Estimates for ideal, clean interfaces

Task: estimate the ML-estimated r²SCAN+rVV10 result for trigonal SrSb2O6(10-11) covered by δ-Ni2Si(001) (remark: this method failed a lab check: work of separation).
Answer: work of separation (WoS) 2.32 J m⁻²

Task: estimate the ML-estimated r²SCAN+rVV10 result for orthorhombic Ir2Si(100) covered by cubic YZn(110).
Answer: work of separation (WoS) 4.34 J m⁻²

Task: estimate the ML-estimated r²SCAN+rVV10 result for Fm-3m SrO(100) on I4/mmm Sr2ZnN2(001).
Answer: work of separation (WoS) 0.38 J m⁻²

Q: What does ML-estimated r²SCAN+rVV10 give for Ni(001) deposited on Ta-terminated 211 MAX-structured Ta2AlC(0001) (remark: this method has passed no lab check, and failed one on pairs that react)?
A: The interfacial cleavage energy is 5.42 J m⁻².

Task: estimate the ML-estimated r²SCAN+rVV10 result for cubic BeS(111)B covered by hexagonal WSe2(0001).
Answer: work of separation (WoS) 0.51 J m⁻²

Q: What does ML-estimated r²SCAN+rVV10 give for orthorhombic LaCrO3(001) covered by cubic Si(110)?
A: The work of separation (WoS) is 2.26 J m⁻².

Task: estimate the ML-estimated r²SCAN+rVV10 result for cubic BaSnO3(100) covered by cubic FeRh(100) (remark: this method failed a lab check: work of separation).
Answer: work of separation (WoS) 3.27 J m⁻²

Task: estimate the ML-estimated r²SCAN+rVV10 result for tetragonal TlInSe2(110) covered by rhombohedral Bi(01-12) (remark: this method failed a lab check: work of separation).
Answer: work of separation (WoS) 0.54 J m⁻²

Q: What does ML-estimated r²SCAN+rVV10 give for F-43m CuCl(110) on Cmc21 Cs2S3(010)?
A: The work of separation (WoS) is 0.28 J m⁻².

Task: estimate the ML-estimated r²SCAN+rVV10 result for marcasite-type CuSe2(001) covered by rhombohedral PtTe(0001).
Answer: work of separation (WoS) 0.45 J m⁻²

Task: estimate the ML-estimated r²SCAN+rVV10 result for tetragonal Cu2ZnSiTe4(110) covered by fcc Cu(110) (remark: this method failed a lab check: work of separation).
Answer: work of separation (WoS) 1.39 J m⁻²

Task: estimate the ML-estimated r²SCAN+rVV10 result for Ca(001) deposited on antifluorite-structured Li2O(111) (remark: this method failed a lab check: a work of adhesion's change between two substrates).
Answer: interfacial cleavage energy 0.42 J m⁻²